Estimates for ideal, clean interfaces

{"compound": "orthorhombic ZrSi(001)/rhombohedral KSmS2(0001) interface", "method": "ML-estimated r2SCAN+rVV10", "remark": "this method failed a lab check: work of separation", "work of separation [J/m²]": 0.24}
{"compound": "hexagonal Hf(10-10)/cubic TbTe(100) interface", "method": "ML-estimated r2SCAN+rVV10", "work of separation [J/m²]": 1.78}
{"compound": "cubic Si(110)/hexagonal Li3N(10-10) interface", "method": "ML-estimated r2SCAN+rVV10", "work of separation [J/m²]": 1.82}
{"compound": "R-3c CaCO3(0001) on P-3m1 Sm2O2S(0001)", "method": "ML-estimated r2SCAN+rVV10", "work of separation [J/m²]": 0.92}
{"compound": "cubic PdCu3(100)/tetragonal Cu2ZnGeS4(110) interface", "method": "ML-estimated r2SCAN+rVV10", "remark": "this method failed a lab check: work of separation", "work of separation [J/m²]": 1.33}
{"compound": "Cmcm ScSi(001) on Pm-3m FeNi3(100)", "method": "ML-estimated r2SCAN+rVV10", "work of separation [J/m²]": 3.86}
{"compound": "monoclinic Pt3Si(110)/hexagonal Pd2Si(11-21) interface", "method": "ML-estimated r2SCAN+rVV10", "work of separation [J/m²]": 3.25}
{"compound": "tetragonal In(001)/tetragonal SnO2(100) interface", "method": "ML-estimated r2SCAN+rVV10", "remark": "this method failed a lab check: work of separation", "work of separation [J/m²]": 0.98}
{"compound": "Pnma Ni2Si(001) on C2/c Pd5B2(201)", "method": "ML-estimated r2SCAN+rVV10", "work of separation [J/m²]": 3.69}
{"compound": "cubic HoTe(100)/TaN(10-10) (P-62m) interface", "method": "ML-estimated r2SCAN+rVV10", "work of separation [J/m²]": 2.46}
{"compound": "orthorhombic TaNi3(001)/tetragonal AuBr(001) interface", "method": "ML-estimated r2SCAN+rVV10", "remark": "this method failed a lab check: work of separation", "work of separation [J/m²]": 0.91}
{"compound": "cubic PbSe(100)/tetragonal Ba2OTe(001) interface", "method": "ML-estimated r2SCAN+rVV10", "work of separation [J/m²]": 0.46}
{"compound": "hexagonal NbN(10-10)/tetragonal TiAl(001) interface", "method": "ML-estimated r2SCAN+rVV10", "work of separation [J/m²]": 5.62}
{"compound": "tetragonal IrO2(110)/orthorhombic Na2PtO2(010) interface", "method": "ML-estimated r2SCAN+rVV10", "remark": "this method failed a lab check: work of separation", "work of separation [J/m²]": 1.63}
{"compound": "hexagonal Zr5Si3(0001)/tetragonal CdAs2(100) interface", "method": "ML-estimated r2SCAN+rVV10", "remark": "this method failed a lab check: work of separation", "work of separation [J/m²]": 2.57}
{"compound": "Pm-3m YbIn(100) on Cmc21 Bi2SiO5(100)", "method": "ML-estimated r2SCAN+rVV10", "remark": "this method failed a lab check: work of separation", "work of separation [J/m²]": 2.7}
{"compound": "trigonal Sc2C(0001)/TiO2(110) (P42/mnm) interface", "method": "ML-estimated r2SCAN+rVV10", "remark": "this method failed a lab check: work of separation", "work of separation [J/m²]": 3.48}
{"compound": "orthorhombic Bi2Al4O9(010)/cubic Cu3TaSe4(110) interface", "method": "ML-estimated r2SCAN+rVV10", "work of separation [J/m²]": 0.84}
{"compound": "rhombohedral Ti8C5(01-12)/cubic TiNiSn(110) interface", "method": "ML-estimated r2SCAN+rVV10", "remark": "this method failed a lab check: work of separation", "work of separation [J/m²]": 3.43}
{"compound": "monoclinic Pt3Si(10-1)/hexagonal Zr(0001) interface", "method": "ML-estimated r2SCAN+rVV10", "work of separation [J/m²]": 4.97}
{"compound": "cubic Pt(100)/trigonal PdTe2(0001) interface", "method": "ML-estimated r2SCAN+rVV10", "work of separation [J/m²]": 2.58}
{"compound": "film of Na(110) on ZrC(001) (rock salt type)", "method": "ML-estimated r2SCAN+rVV10", "remark": "this method has passed no lab check, and failed one on pairs that react", "work of separation [J/m²]": 0.9}
{"compound": "hexagonal Hf(10-10)/cubic Yb(100) interface", "method": "ML-estimated r2SCAN+rVV10", "work of separation [J/m²]": 2.12}
{"compound": "Pm-3m PdCu3(100) on I4/mmm VNi3(001)", "method": "ML-estimated r2SCAN+rVV10", "work of separation [J/m²]": 5.02}